Note: every value here is a machine-learned estimate of the named method's result; none was calculated or measured. Some random noise has been added.

Q: What is the surrogate r2SCAN+rVV10 relaxed interfacial work of separation for MoB2(01-12) (rhombohedral MoB2 structure) coated with CuZn(110), with N at a dose of 3.7e14 cm^-2 at the boundary (remark: this method has passed no lab check, and failed one on pairs that react)? A: 2.08 J/m².
The entry for Re at a site normally held by Mo next to the Co_Mo substitutional defect in MoS2 (P63/mmc) records the surrogate HSE06 pair dissociation energy (energy needed to split the neutral pair into isolated neutral defects) as about 0.7 eV.
System: a single Na interstitial trapped by the N2V cluster in germanium (remark: all defects neutral); functional: surrogate HSE06; incremental interstitial binding energy: 3.21 eV.
In surrogate r2SCAN+rVV10, the relaxed separation work associated with Ag(111) in contact with CoSi2(111) (fluorite structure) across an interface containing an amount of F equivalent to 2/3 ML (remark: this method has passed no lab check, and failed one on pairs that react) is 0.55 J/m².
Result for the Au(111)/B-ended rhenium diboride-type ReB2(0001) junction incorporating 9.8e14 atoms/cm² of N (remark: not checked against measurements), surrogate r2SCAN level, work of separation (relaxed separated slabs minus the joined interface, per unit area, with the impurity on its preferred side): 0.0 J/m².
Next is La occupying one Si site as a nearest neighbour of one C atom in place of a host Ge atom in SiGe, ordered as zinc blende (the real alloy is random), where surrogate HSE06 puts the pair dissociation energy (energy needed to split the neutral pair into isolated neutral defects) at about 1.3 eV.
Surrogate r2SCAN+rVV10 predicts the impurity-modified work of separation for Nb(110) on TiAl-ended antiperovskite-type Ti3AlN(111) with 13.7 atoms/nm² of N where the two meet (remark: this method has passed no lab check, and failed one on pairs that react) to be 4.4 J/m2.
Surrogate r2SCAN | PtSi on SiGe(110) with interstitial Hf at the interface (remark: an idealized interface) | segregation energy (dopant energy at the best interface site minus that inside the semiconductor) | about -3.0 eV
